Estimates, from a fitted model

For each compound: ML-estimated bandgap [eV]; ML-estimated energy of formation [eV/atom]; ML-estimated heat conductivity [W m⁻¹ K⁻¹]
K2Sb8S3 = 1.3 -0.38 1.0
PRuS0.94Se0.06 = 1.2 -0.67 16
K3SnHO4 = 3.8 -1.77 1.6
tetragonal Ca4SP2 (I-42d, tetragonal) = 1.9 -1.61 2.2
ZnSiSb2 = 1.2 -0.06 13
BaZrTa2O8 = 3.9 -3.35 1.9
KSbTe2 = 0.50 -0.56 0.80
TlZnCl3 = 4.5 -1.32 0.52
Mg3CeAs3 = 0.80 -1.00 2.9
orthorhombic CaCsPS4 (Pnma, orthorhombic) = 3.8 -1.37 1.1
Zn0.89Hg0.11Se = 1.9 -0.78 2.5
CsSbS1.9O0.1 = 2.3 -0.84 0.58
hexagonal Sc0.19Ga0.81N (P6_3mc, hexagonal) = 3.6 -0.94 16
monoclinic Ba0.97Sr0.03Na2Si2O6 (P2_1, monoclinic) = 5.9 -2.98 1.4
Cs2SnBr4.38Cl1.62 = 3.3 -1.57 0.53
Pt2KCl5 = 2.1 -0.97 1.3
SbCr3O6 = 2.3 -2.09 4.1
In0.62Ga0.38P = 1.8 -0.41 14
Pr0.3Ca0.7MnO3 = 1.5 -2.69 2.8
HgSn4Ga2Se3S5 = 1.6 -0.54 0.70
Sb0.3Bi0.7SI = 1.6 -0.38 0.67
SrNi3Si4O12 = 4.5 -2.62 3.5
In0.1Sb0.9SeBr = 1.8 -0.45 0.70
La0.95In0.05MoN3 = 1.2 -1.00 6.3